A fitted model's guesses (not simulated directly):

cubic AgCa2Ga in Fm-3m
functional: ML-r²SCAN
remark: without LO-TO splitting
maximum zone-center phonon frequency (no LO-TO splitting): 181 cm⁻¹

monoclinic CO3Rb2 in P2_1/c
functional: ML-r²SCAN
effective mass of a hole (m*h): 16 mₑ

LaGdH2Cl4 in P-6m2
functional: ML-r2SCAN+rVV10
effective mass of a hole (m*h): 3.0 mₑ

orthorhombic ordered ZnTe0.5Se0.5(110) in Pna2_1, from the bulk band edges
functional: ML-r2SCAN+rVV10
IP: 5.6 eV

Mo3Ga on AlGaN2(0001)
functional: ML-r²SCAN
interface energy E_int: 2.0 J m-2

hexagonal Al3GaNb13WY in P-6m2
functional: ML-PBEsol+SOC
electron-phonon resistivity at 300 K: 115 uOhm cm

monoclinic Mo4O15Y2 in P2_1/c, Au_Mo, under the most favorable growth conditions for the defect
functional: ML-r2SCAN with HSE06 band edges
remark: further charges may be stable
defect formation energy at mid-gap: 5.3 eV

orthorhombic Ba8N8PbPu in Pbcn
functional: ML-HSE
predicted band gap Eg: 1.2 eV

Ge2PtSb6 in P-31m
functional: ML-r²SCAN
unscreened plasma frequency: 3.8 eV

Zr(0001) on top of Sb2Te2Se(0001)
functional: ML-r2SCAN+rVV10 with HSE06 band edges
remark: this method failed a lab check
electron barrier height: -0.2 eV

triclinic AgH4C7N4 in P-1
functional: ML-r2SCAN+rVV10
effective mass of a hole (m*h): 4 mₑ

junction between LaScO3 and BaSnO3 grown on K0.5Na0.5TaO3(001)
functional: an ML model of a dielectric-dependent hybrid+SOC
remark: this method failed a lab check
conduction band offset of BaSnO3 with respect to LaScO3: -3.3 eV

ZnIn3AsSe4 in R3m, Mo on As's site
functional: ML-HSE
remark: further charges may be stable
charge-state transition level (0/1-) referenced to the VBM: 1.3 eV

cubic Co8Ge in Fm-3m
functional: ML-r²SCAN
bulk modulus: 200 GPa

rhombohedral Ag4Re6S8Te3 in R-3c
functional: ML-r²SCAN
shear modulus G: 17 GPa

amorphous Si20.8Ca15.6Sc6.9O35.2N21.6
functional: ML-r2SCAN+rVV10
remark: a learned potential made the glass
modulus of elasticity in tension: 108 GPa

HfGa3/Si(111) interface, with Sc segregation
functional: ML-r2SCAN with HSE06 band edges
remark: this method failed a lab check
electron barrier height: 0.4 eV

Er(0001) on top of PbSe(111), coincidence cell 3
functional: ML-r2SCAN+rVV10 with HSE06 band edges
remark: this method failed a lab check; 4f levels left out
electron barrier height: -0.4 eV

Os(0001)/single-layer ZrSe2 contact
functional: ML-r2SCAN+rVV10
unrelaxed work of separation W_sep: 1.5 J m-2

CdSe in P3121, (0001) surface
functional: ML-r2SCAN+rVV10
IP: 5.9 eV

trigonal BiCa2O9ScTm2 in P-3c1
functional: ML-r2SCAN+rVV10
remark: 4f levels left out
predicted band gap Eg: 2.7 eV

rhombohedral Au3Cu6NiPd2Zr8 in R3m
functional: ML-r²SCAN
predicted band gap Eg: 0.0 eV

triclinic Cu2F5Mg2Se5 in P-1
functional: ML-r2SCAN+U
formation enthalpy: -1.8 eV atom⁻¹

Ga9Ge2HfBiAs5 in C2, (100) surface
functional: an ML model of the study of adsorption in HSE06+D4 (starting from r2SCAN's structures)
C* adsorption energy ΔE_ads (hybrid DFT, HSE06+D4): 3.7 eV

cubic Tc2VZr(331) in Fm-3m
functional: ML-r²SCAN
surface energy σ: 2.7 J m-2

tetragonal CsMg4P3 in P4/mmm
functional: ML-r²SCAN
optical dielectric constant calculated with r2SCAN: 5.9

triclinic BiNaRhTe3W2(010) in P-1
functional: ML-r2SCAN+rVV10
electron work function: 3.8 eV

cubic F6K2MnZn in Fm-3m
functional: ML-r2SCAN+U
average electron effective mass: 0.5 mₑ

crystalline HfMoC2/a-HfSiO4 gate stack
functional: ML-r²SCAN
remark: a learned potential made the glass
unrelaxed work of separation: 1.3 J m-2

tetragonal GeLaRu in I4/mmm, V_Ge (q = 0), under germanium-rich conditions
functional: ML-r²SCAN
E_f: 3.5 eV

trigonal B2C2Mg(01-12) in P-3m1, from the bulk band edges
functional: ML-r²SCAN
IP: 3.8 eV

Rh3Sc/a-HfO2 gate stack
functional: ML-r²SCAN
remark: a learned potential made the glass; this method failed a lab check
effective work function of the metal on the dielectric: 4.2 eV